Predictions of a model fitted to DFT for known or invented materials.

[ML-r2SCAN] tetragonal Bi2Cu2ZrO4S2 in I4/mmm: Poisson's ratio σ = 0.302
[ML-r2SCAN+rVV10] Sc3Bi2Se in P-3m1, neutral Se vacancy: net moment change per monovacancy (ΔM_vac) = 0.004 μ_B